Compound  Functional  Remark  ΔE$_{f}$ [eV/atom]
amorphous Zr$_{0.57}$Sn$_{0.43}$O$_{2}$  ML-r2SCAN+rVV10  a learned potential made the glass  -2.8
amorphous Co$_{0.72}$Sn$_{0.15}$B$_{0.13}$  ML-r²SCAN  a learned potential made the glass  0.1
amorphous Bi$_{0.76}$C$_{0.24}$ (2.176 g/cm3)  ML-r2SCAN+rVV10  a learned potential made the glass  0.2
amorphous Hf$_{0.69}$Lu$_{0.25}$La$_{0.06}$O$_{1.845}$  ML-r2SCAN+rVV10  a learned potential made the glass  -3.8
amorphous Ga$_{0.19}$Ge$_{0.28}$S$_{0.53}$  ML-r2SCAN+rVV10  a learned potential made the glass  -0.4
amorphous Hf$_{0.75}$Sc$_{0.2}$Ti$_{0.05}$O$_{1.9}$  ML-r2SCAN+rVV10  a learned potential made the glass  -3.7
amorphous Si$_{0.06}$Sb$_{0.43}$Se$_{0.51}$  ML-r2SCAN+rVV10  a learned potential made the glass  -0.2
amorphous Ta$_{0.61}$Si$_{0.34}$B$_{0.05}$  ML-r²SCAN  a learned potential made the glass  -0.3
amorphous Mo$_{0.34}$Co$_{0.33}$Al$_{0.19}$Nb$_{0.14}$  ML-r²SCAN  a learned potential made the glass  0.1
amorphous Hf$_{0.48}$Sr$_{0.4}$Nb$_{0.12}$O$_{1.66}$  ML-r2SCAN+rVV10  a learned potential made the glass  -3.5
amorphous Al$_{0.58}$W$_{0.42}$O$_{2.13}$  ML-r2SCAN+rVV10  a learned potential made the glass  -2.7
amorphous P$_{0.76}$H$_{0.24}$ (1.997 g/cm3)  ML-r2SCAN+rVV10  a learned potential made the glass  0.2
amorphous B38N30Al19H13 at 3.127 g/cm³  ML-r2SCAN+rVV10  a learned potential made the glass  -0.6
amorphous In$_{0.11}$Ge$_{0.26}$Si$_{0.4}$Te$_{0.23}$  ML-r2SCAN+rVV10  a learned potential made the glass  0.1
amorphous Zr$_{0.78}$Ti$_{0.13}$Al$_{0.09}$O$_{1.955}$  ML-r2SCAN+rVV10  a learned potential made the glass  -3.6
amorphous Mg78N22 at 2.633 g/cm³  ML-r2SCAN+rVV10  a learned potential made the glass  -0.2
amorphous As40Mg30Te30  ML-r2SCAN+rVV10  a learned potential made the glass  -0.4
amorphous Ge17Sb3Se44Te36  ML-r2SCAN+rVV10  a learned potential made the glass  -0.1
amorphous Zr39Nb33Ta19B9  ML-r²SCAN  a learned potential made the glass  0.1
amorphous Si69B26Zn5 oxide  ML-r2SCAN+rVV10  a learned potential made the glass  -2.8
amorphous Sn$_{0.54}$In$_{0.26}$Ga$_{0.2}$O$_{1.77}$  ML-r2SCAN+rVV10  a learned potential made the glass  -1.8
amorphous Hf53Te47 oxide  ML-r2SCAN+rVV10  a learned potential made the glass  -2.5
amorphous Ga$_{0.42}$Nb$_{0.32}$Ta$_{0.26}$O$_{2.08}$  ML-r2SCAN+rVV10  a learned potential made the glass  -2.6
amorphous HfAlLaO$_{x}$N$_{y}$ (Hf:Al:La = 73:24:3, O:N = 63:37)  ML-r2SCAN+rVV10  a learned potential made the glass  -2.8